## tetragonal intermetallic V₂Fe₃In (space group P4/mmm)
ML-r²SCAN results
real part ε1 of the complex permittivity for 633 nm light: 3.7

## tetragonal intermetallic NbPt₁₂Al₃ (space group P4/mmm)
ML-r²SCAN results
real part ε1 of the complex permittivity for 633 nm light: 11.8